Machine-learning estimates, not calculations

According to ML-estimated HSE06, diffusion of interstitial gold in β-Ga2O3 (C2/m) (1- charge state) has a migration barrier of 0.81 eV. At the ML-HSE06 level, diffusion of interstitial arsenic in zinc-blende ZnS (F-43m) (1+ charge state) shows a migration barrier of 0.88 eV.